Predictions of a model fitted to DFT for real and hypothetical materials (not first-principles results).

| crystal | space group | functional | predicted band gap [eV] |
|---|---|---|---|
| F12 Ga3 K2 Na1 | Pm | ML-HSE06 | 7.77 |